Estimates, from a fitted model

# ML-estimated optical dielectric constant; ML-estimated forbidden gap [electronvolts]; ML-estimated static dielectric constant; ML-estimated thermal conductivity [W m⁻¹ K⁻¹]
Li3HoSb2: 11.2 0.52 19.4 2.31
Cr4Cu2Ag6Te3Se8: 11.9 0.38 15.2 0.420
Ca0.84Zn0.16O: 3.52 5.63 12.5 4.67
MnBi0.16Sb1.84Te4: 30.1 0.18 89 1.11
ScSbTe2S: 14.1 0.59 47.8 1.01
Zn0.01Cd0.99As2: 11.4 1.02 17.2 2.01
LiMn(SeO4)2: 3.27 3.00 8.8 1.89
Mo0.01W0.99S2: 11.2 2.06 11.1 112
TbGaO3: 3.93 5.03 16.4 5.7
Rb3C2F11: 1.74 9.93 4.24 1.20
BaO8P2Zr: 2.91 5.76 12.1 2.79
HfMoF8: 2.33 3.05 6.8 2.34
Hg7BiO12: 6.9 1.64 17.3 1.52
Gd4CuAs2O12: 3.70 3.07 12.4 3.22
Hg0.9Cd0.1Cr2S4: 8.1 1.37 13.5 2.48
Li2W3I4O20: 4.45 3.65 17.8 1.23
MnBr (F-43m, cubic): 4.33 3.38 7.2 2.65
LiV0.96Fe0.04GeO5: 3.80 2.30 11.1 3.30
P21/m KBa2ReN4: 4.95 2.28 14.3 2.46
CdCr1.2Al0.8S4: 6.8 1.83 11.4 1.77
TbTeO3: 4.26 3.44 14.1 2.09
Sn0.75Co0.25O2: 4.56 2.56 13.6 13.6
ScAsO4: 3.75 5.57 12.2 9.3
Ti0.0066Mn0.3234VSe2: 13.2 0.50 16.0 2.34